ML-HSE06 + SOC gives the CdS0.875Te0.125/Cd0.5625Mg0.4375S0.25Se0.75 heterojunction, strained to CdS0.75Te0.25 (110) (remark: this method failed a lab check) a valence band step from Cd0.5625Mg0.4375S0.25Se0.75 to CdS0.875Te0.125 of 0.3 eV.
ML-r2SCAN+rVV10 with HSE06 band edges predicts that Fm-3m AcH2(111) on F-43m MgSe(110), fit 2 (remark: this method failed a lab check) has a Schottky barrier height for electrons of 0.4 eV.
ML-r2SCAN+rVV10 gives melt-quenched amorphous Te0.69Sb0.31 (remark: a learned potential made the glass) an E_form of 0.0 eV atom⁻¹.
ML-r2SCAN meta-GGA predicts that Ca4HfTi3S12 in R3, rhombohedral has an incompressibility of 65 GPa.
ML-r2SCAN+rVV10 gives the single-layer WSi2N4/Co(0001) interface an unrelaxed work of separation W_sep of 0.5 J m⁻².
ML-r2SCAN meta-GGA predicts that BaNa2Sr3Ac2Se8 in P-1, triclinic has a r2SCAN high-frequency relative permittivity of 4.8.
ML-r2SCAN on a learned potential's paths gives O vacancy hopping in Ba5MgO6 in C2/m, monoclinic (ion charge: -2, path: the easiest) a migration energy of 0.6 eV.
ML-r2SCAN meta-GGA gives Mg3Zn2Ge in P6_3/mcm, hexagonal an incompressibility of 57 GPa.
ML-HSE06 hybrid DFT gives LaY2AlTe2O12 in P-1, triclinic a static dielectric constant ε_0 of 14.
ML-r2SCAN meta-GGA predicts that the Pb3Sc/a-ZrO2 interface (remark: a learned potential made the glass; this method failed a lab check) has an effective metal work function of 3.7 eV.
ML-r2SCAN meta-GGA gives ErAgPb (10-10) in P-62m, hexagonal an E_vac − E_F of 3.9 eV.
ML-r2SCAN with hybrid band edges gives the a-Lu2Si2O7/GaN insulator-semiconductor interface (remark: a learned potential made the glass; this method failed a lab check) a conduction band step from GaN to Lu2Si2O7 of 2.8 eV.
ML-r2SCAN with hybrid band edges gives the a-Ho0.7Hf0.3O1.41N0.16/GaN insulator-semiconductor interface (remark: a learned potential made the glass; this method failed a lab check; 4f levels left out) a conduction band step from GaN to Ho0.7Hf0.3O1.41N0.16 of 1.5 eV.
ML-r2SCAN meta-GGA predicts that La3Se4 on a F-terminated diamond(100) substrate has a γ_int of -3.0 J m⁻².
ML-r2SCAN+rVV10 gives Pb2SeO4 (110) in P4_2/mbc, tetragonal an ionization potential of 5.3 eV.
ML-r2SCAN+rVV10 gives Ca2IBr3 in P-3m1 a shear modulus of 8 GPa.
ML-r2SCAN meta-GGA predicts that HfSnO4 in Pc, monoclinic has an incompressibility of 194 GPa.
ML-r2SCAN meta-GGA gives Hf3Sb (201) in Pnma, orthorhombic a surface formation energy of 1.6 J m⁻².
ML-r2SCAN+rVV10 with HSE06 band edges gives the single-layer ZrNCl/Sb(01-12) interface (remark: this method failed a lab check) a Schottky barrier height for electrons of 0.2 eV.
ML-r2SCAN+rVV10 gives PbW2Se2S3O in P4/nmm, tetragonal an E_f of -0.9 eV atom⁻¹.
ML-r2SCAN+D3 predicts that melt-quenched amorphous Te0.5As0.37Ga0.07Si0.06 (remark: a learned potential made the glass) has an E_form of 0.0 eV atom⁻¹.
ML-r2SCAN+rVV10 predicts that CaYAgTe3 in P2_1/m, monoclinic has a shear modulus of 19 GPa.
ML-HSE06 hybrid DFT gives NaPaSe2 in R-3m, rhombohedral an estimated E_gap of 0.0 eV.
ML-r2SCAN meta-GGA predicts that ZrMnNi2Ga2 in P-3m1, trigonal has an incompressibility of 137 GPa.
ML-r2SCAN meta-GGA gives Sr7La3Er3TiO18 in C2/c an E_f of -3.4 eV atom⁻¹.
ML-r2SCAN+rVV10 with HSE06 band edges predicts that emplectite BiCuS2(001) covered by hexagonal YSi2(11-20) (remark: this method failed a lab check) has a Schottky barrier height for electrons of 0.0 eV.
an ML model of the study of a defect (r2SCAN, against HSE06's band edges) predicts that the point defect N_i in CaSiO3 in C2/c, monoclinic (remark: further charges may be stable) has an energy of formation of the defect with the Fermi energy at the gap centre, in the growth limit that favours it of 4.8 eV.
ML-r2SCAN+D3 predicts that amorphous As27Si11S36Te26 (remark: a learned potential made the glass) has an E_form of -0.2 eV atom⁻¹.
ML-r2SCAN+U gives Mg4SnGe3O12 in P-1 an estimated E_gap of 3.5 eV.
ML-r2SCAN+rVV10 with HSE06 band edges predicts that the point defect S_Br in ThNBr in P4/nmm, tetragonal (remark: further charges may be stable) has a (0/−) acceptor level above the valence band of 0.8 eV.
ML-r2SCAN meta-GGA gives Hf2ZrNi3PdAs4 in Pm a ħω_p of 1.0 eV.
ML-r2SCAN+rVV10 predicts that Ru(0001) on Ta-ended Ta2N(0001) (ε-Fe2N structure) (remark: this method failed a lab check) has an interfacial work of separation of 6.3 J m⁻².